Rough figures, taken from calculations and perturbed at random

zircon-type hafnium silicate, defect pair of an yttrium-for-hafnium substitution and a nitrogen-for-oxygen substitution (Y<sub>Hf</sub>–N<sub>O</sub>); approximate HSE06; binding energy (positive means attraction) for N<sub>O</sub><sup>-1</sup> + Y<sub>Hf</sub><sup>-1</sup> → (N<sub>O</sub>–Y<sub>Hf</sub>)<sup>-2</sup>: -0.74 eV
gallium nitride (GaN), defect pair of a zinc-for-gallium substitution and a calcium-for-gallium substitution (Zn<sub>Ga</sub>–Ca<sub>Ga</sub>); approximate HSE06; binding energy (positive means attraction) for neutral pair from neutral constituents: 0.79 eV
tetragonal strontium titanate, defect pair of a magnesium-for-titanium substitution and a magnesium-for-titanium substitution (Mg<sub>Ti</sub>–Mg<sub>Ti</sub>); approximate HSE06 (remark: sensitive to the host's soft mode; the perfect host can distort, which the reference lacks; the host may rearrange around Mg_Ti–Mg_Ti(-2); the host may rearrange around Mg_Ti(0)); binding energy (positive means attraction) for Mg<sub>Ti</sub><sup>-2</sup> + Mg<sub>Ti</sub><sup>0</sup> → (Mg<sub>Ti</sub>–Mg<sub>Ti</sub>)<sup>-2</sup>: -0.06 eV
CaF2 [Fm-3m], Na on Ca's site next to a vacancy of Ca; approximate HSE06 (remark: the host may rearrange around Na_Ca–v_Ca(-1); the host may rearrange around v_Ca(0)); binding energy (positive means attraction) for Na<sub>Ca</sub><sup>-1</sup> + V<sub>Ca</sub><sup>0</sup> → (Na<sub>Ca</sub>–V<sub>Ca</sub>)<sup>-1</sup>: 0.51 eV
h-BN [P63/mmc], C on B's site next to N on B's site; approximate HSE06; binding energy (positive means attraction) for C<sub>B</sub><sup>0</sup> + N<sub>B</sub><sup>0</sup> → (C<sub>B</sub>–N<sub>B</sub>)<sup>0</sup>: 0.65 eV
monoclinic HfO2 [P21/c], Sn on Hf's site next to interstitial O; approximate HSE06; binding energy (positive means attraction) for Sn<sub>Hf</sub><sup>0</sup> + O<sub>i</sub><sup>+1</sup> → (Sn<sub>Hf</sub>–O<sub>i</sub>)<sup>+1</sup>: 0.1 eV
2H-tungsten diselenide [P6<sub>3</sub>/mmc, hexagonal], defect pair of a rhenium-for-tungsten substitution and a phosphorus-for-selenium substitution (Re<sub>W</sub>–P<sub>Se</sub>); approximate HSE06 (remark: the donor level of Re_W is probably too deep); binding energy (positive means attraction) for neutral pair from neutral constituents: 1.44 eV
cubic BAs [F-43m], C on As's site next to a vacancy of As; approximate HSE06 (remark: C_As–v_As(0) can rearrange into a lower defect; v_As(0) can rearrange into a lower defect); binding energy (positive means attraction) for E<sub>F</sub> at midgap: 1.08 eV
diamond cubic Si [Fd-3m], As on Si's site next to Se on Si's site; approximate HSE06; binding energy (positive means attraction) for As<sub>Si</sub><sup>+1</sup> + Se<sub>Si</sub><sup>0</sup> → (As<sub>Si</sub>–Se<sub>Si</sub>)<sup>+1</sup>: 0.27 eV
indium phosphide (InP), defect pair of a sulfur-for-phosphorus substitution and phosphorus on the indium site (S<sub>P</sub>–P<sub>In</sub>); approximate HSE06; binding energy (positive means attraction) for E<sub>F</sub> at midgap: 0.34 eV
aluminum nitride (AlN), defect pair of a germanium-for-aluminum substitution and a beryllium-for-aluminum substitution (Ge<sub>Al</sub>–Be<sub>Al</sub>); approximate HSE06; binding energy (positive means attraction) for E<sub>F</sub> at midgap: 0.67 eV
4H-silicon carbide, defect pair of a sulfur-for-carbon substitution and a beryllium-for-silicon substitution (S<sub>C</sub>–Be<sub>Si</sub>); approximate HSE06; binding energy (positive means attraction) for Be<sub>Si</sub><sup>-1</sup> + S<sub>C</sub><sup>+2</sup> → (Be<sub>Si</sub>–S<sub>C</sub>)<sup>+1</sup>: 2.2 eV
MgO [Fm-3m], Na on Mg's site next to Sc on Mg's site; approximate HSE06; binding energy (positive means attraction) for E<sub>F</sub> at the VBM: -0.28 eV